formula  space group  method  result
NiRu5Te8  F-43m, cubic  ML-DFT (r2SCAN)  degree of spin polarization of the current 15 %
Sr2SnSiN4  I-4, tetragonal  ML-r2SCAN shifted to the HSE06 gap  birefringence at 589 nm 0.08
Rb3MgAl2Ga3O10  P-3m1  ML-DFT (r2SCAN)  atomisation energy per atom 5.0 eV/atom
Sb(ClO3)3  P63  ML-r2SCAN+U  estimated minimum direct band gap 4.0 eV